Calculated results with some random noise added

Al2O3, Pt interstitial in charge state 0, θ-phase by approximate r2SCAN => kinetic barrier to long-range diffusion (along [0 1 0]) 0.74 eV
beta-Ga2O3 (space group C2/m), In replacing a Ga atom paired with a vacancy on the Ga site by approximate HSE06 (remark: In_Ga–v_Ga(-3) may not be converged; In_Ga–v_Ga can rearrange into a lower defect; v_Ga can rearrange into a lower defect) => binding energy associated with In_Ga(0) + v_Ga(-3) → In_Ga–v_Ga(-3) -0.12 eV
wurtzite ZnO, vacancy-mediated S_O (V_O partner) [0] by approximate r2SCAN (remark: In r2SCAN, at the highest saddle, a mostly filled level lies 0.18 eV above the host's conduction edge, so with that method's gap the defect may not hold this charge there) => rate-limiting migration barrier (within the (0 0 1) plane) 2.24 eV
4H-SiC, complex of C on the Si site and a F atom occupying a C site by approximate HSE06 => binding energy (positive if they attract) (C_Si(0) + F_C(-1) + 2 e⁻ → C_Si–F_C(-3)) 2.44 eV
ferroelectric orthorhombic HfO2, oxygen interstitial by approximate HSE06 (remark: the host may rearrange around O_i(+2)) => ε(+2/0) referenced to the valence band edge 0.8 eV
Ge-I, one Sb atom in place of a host Ge atom as a nearest neighbour of Sn occupying one Ge site by approximate HSE06 => binding energy evaluated at the valence band's top 0.04 eV
SnO2, Ge on Sn moving with a neighbouring V_Sn, q = -4, rutile by approximate r2SCAN (remark: r2SCAN's barrier changed by -0.31 eV from the smaller supercell to the larger, so it may not be converged in the cell's size) => migration energy (in all three dimensions) 2.01 eV
GaN (space group P63mc), Ca interstitial [+2], wurtzite by approximate r2SCAN => migration barrier (within the (0 0 1) plane) 1.79 eV
cubic BAs, Si_As-V_As complex by approximate HSE06 (remark: Si_As–v_As(0) can rearrange into a lower defect; Si_As–v_As(-1) can rearrange into a lower defect) => 0/-1 level below the conduction band minimum 1.04 eV
A-type La2O3, nearest-neighbor pair of substitutional Sr on the La sublattice and N at an O site by approximate HSE06 (remark: N_O(+4) may not be converged) => binding energy for N_O(+4) + Sr_La(-1) → N_O–Sr_La(+3) 0.96 eV
monoclinic ZrO2, Ga_Zr-Si_Zr complex by approximate HSE06 (remark: some electrons of Ga_Zr–Si_Zr(-3) may be the host's own; the host may rearrange around Ga_Zr–Si_Zr(-3); some electrons of Si_Zr(-2) may be the host's own) => binding energy (positive if they attract) (Ga_Zr(-1) + Si_Zr(-2) → Ga_Zr–Si_Zr(-3)) -0.12 eV
alpha-quartz SiO2 (space group P3221), nearest-neighbor pair of a Na_i interstitial and gallium in place of one silicon atom by approximate HSE06 (remark: the host may rearrange around Ga_Si–Na_i(-2); Ga_Si–Na_i(-2) may not be converged; some electrons of Ga_Si–Na_i(-2) may be the host's own) => 0/-2 level relative to the VBM 7.21 eV